Within ML-r2SCAN+U, Ca3Ce3Ga2Fe3Si2O18 (space group Cmc21) (remark: without LO-TO splitting) is found to have a highest phonon wavenumber at q = 0 (without LO–TO splitting) of 952 cm^-1.
Ca2Ti (space group Pnma) was studied in ML-r2SCAN+rVV10 (remark: without LO-TO splitting), where its highest phonon wavenumber at q = 0 (without LO–TO splitting) equals 242 cm^-1.
the yttrium niobium oxide Y6NbO12 (space group R-3) was studied in ML-DFT (r2SCAN) (remark: without LO-TO splitting), where its highest phonon wavenumber at q = 0 (without LO–TO splitting) equals 720 cm^-1.
Within ML-DFT (r2SCAN), the calcium magnesium phosphide CaMg2P2 (space group P-3m1) (remark: without LO-TO splitting) is found to have a highest phonon wavenumber at q = 0 (without LO–TO splitting) of 331 cm^-1.